Estimated by a model fitted to DFT

At the ML-estimated HSE06 level, a single Nb atom replacing Hf next to the Nb-on-Hf substitution in monoclinic HfO2 [P21/c] shows a complex binding energy with E_F at the host's own trapped hole's level of -0.13 eV.